Surrogate-model predictions

estimated r²SCAN+rVV10 predicts that the Pm-3m CoAl (100)/P63/mmc Hf (10-11) interface has an ideal work of separation of 5.93 J/m^2.
estimated r²SCAN+rVV10 predicts that the P63/mmc AlTi4N3 (0001)/Fm-3m CoSi2 (110) interface has an ideal work of separation of 4.94 J/m^2.
estimated r²SCAN+rVV10 gives the P63/mmc NiSb (10-11)/Fm-3m NaBr (100) interface (remark: this method failed a lab check: work of separation) an ideal work of separation of 0.57 J/m^2.
estimated r²SCAN+rVV10 predicts that the Fd-3m MgAl2O4 (100)/F-43m ZnSe (100) interface has an ideal work of separation of 1.81 J/m^2.
estimated r²SCAN+rVV10 gives the R3m NiS (02-21)/Fddd TiSi2 (111) interface an ideal work of separation of 2.24 J/m^2.
estimated r²SCAN+rVV10 predicts that the Pm-3m YbIn (100)/Fm-3m Cu (110) interface has an ideal work of separation of 3.16 J/m^2.
estimated r²SCAN+rVV10 gives the Pm-3m LaSn3 (110)/I-42d AgGaTe2 (101) interface (remark: this method failed a lab check: work of separation) an ideal work of separation of 1.04 J/m^2.
estimated r²SCAN+rVV10 predicts that Tl(0001) on Sb2O3(100) (valentinite structure) (remark: this method failed a lab check: a work of adhesion's change between two substrates) has an ideal work of separation of 0.22 J/m^2.
estimated r²SCAN+rVV10 predicts that the Pnnm NiSb2 (010)/R-3m KErS2 (0001) interface (remark: this method failed a lab check: work of separation) has an ideal work of separation of 0.3 J/m^2.
estimated r²SCAN+rVV10 predicts that the Pm-3m TiRe (110)/P213 CoSi (110) interface has an ideal work of separation of 4.93 J/m^2.
estimated r²SCAN+rVV10 predicts that the P-4m2 Si3Ge (110) [diamond structure (100)]/F-43m VFeSb (100) interface has an ideal work of separation of 3.11 J/m^2.
estimated r²SCAN+rVV10 gives the Pnnm FeSe2 (010)/R-3m CuAlO2 (01-12) interface an ideal work of separation of 0.47 J/m^2.
estimated r²SCAN+rVV10 predicts that the Fm-3m Co2MnAl (100)/Fd-3m TiW (100) [bcc (100)] interface has an ideal work of separation of 4.49 J/m^2.
estimated r²SCAN+rVV10 gives a Pb (111)/CrB-type TaB (111) stack (remark: this method has passed no lab check, and failed one on pairs that react) an ideal work of separation of 1.92 J/m^2.
estimated r²SCAN+rVV10 predicts that the Cmcm NiB (010)/P4mm PbTiO3 (100) interface (remark: this method failed a lab check: work of separation) has an ideal work of separation of 1.19 J/m^2.
estimated r²SCAN+rVV10 predicts that the Pnma Ni2Ge (100)/P6/mmm VB2 (10-11) interface has an ideal work of separation of 3.01 J/m^2.
estimated r²SCAN+rVV10 predicts that the Fd-3m LaPt2 (110)/Pnnm RuAs2 (010) interface (remark: this method failed a lab check: work of separation) has an ideal work of separation of 2.3 J/m^2.
estimated r²SCAN+rVV10 predicts that Fm-3m Rh(111) on P4/mcc NbTe4(110) has an ideal work of separation of 1.75 J/m^2.
estimated r²SCAN+rVV10 gives the P63/mmc BN (0001)/P63/mmc Na3Sb (0001) interface an ideal work of separation of 0.29 J/m^2.
estimated r²SCAN+rVV10 predicts that the Pnma NiSi (001)/Cmcm VB (111) interface has an ideal work of separation of 3.92 J/m^2.
estimated r²SCAN+rVV10 gives the Fm-3m HoS (100)/I-42d CuInS2 (101) interface (remark: this method failed a lab check: work of separation) an ideal work of separation of 1.17 J/m^2.
estimated r²SCAN+rVV10 gives a Ca (001)/S-terminated 211 MAX-type Ti2SC (0001) stack (remark: this method has passed no lab check, and failed one on pairs that react) an ideal work of separation of 2.67 J/m^2.
estimated r²SCAN+rVV10 predicts that a Cu (001)/anti-rutile-type Ti2N (110) stack (remark: this method has passed no lab check, and failed one on pairs that react) has an ideal work of separation of 3.28 J/m^2.
estimated r²SCAN+rVV10 gives Pbcn V2C(110) on P-6m2 ZrTe(10-11) an ideal work of separation of 3.25 J/m^2.
estimated r²SCAN+rVV10 gives the C2/m NiPS3 (001)/P63/mmc K3Sb (0001) interface an ideal work of separation of 0.58 J/m^2.
estimated r²SCAN+rVV10 gives the Fm-3m NiSi2 (110)/I-42d CuGaS2 (101) interface (remark: this method failed a lab check: work of separation) an ideal work of separation of 1.08 J/m^2.
estimated r²SCAN+rVV10 predicts that P6/mmm YGa2(11-20) on Cmcm HfSi2(021) has an ideal work of separation of 2.27 J/m^2.
estimated r²SCAN+rVV10 gives the I4/mcm Co2B (101)/Imma SiB3 (110) interface (remark: this method failed a lab check: work of separation) an ideal work of separation of 3.57 J/m^2.
estimated r²SCAN+rVV10 predicts that Zr(0001) on MoSi2(110) (molybdenum disilicide structure) (remark: this method has passed no lab check, and failed one on pairs that react) has an ideal work of separation of 3.99 J/m^2.
estimated r²SCAN+rVV10 gives RuAl(110) on Ti-ended Ti2SC(0001) (211 MAX structure) (remark: this method has passed no lab check, and failed one on pairs that react) an ideal work of separation of 4.8 J/m^2.
estimated r²SCAN+rVV10 gives the I4/mcm Zr2Ni (101)/I4/mcm CoSn2 (101) interface an ideal work of separation of 3.37 J/m^2.
estimated r²SCAN+rVV10 gives the P4/nmm BaHI (001)/Pnma SrH2 (011) interface an ideal work of separation of 0.21 J/m^2.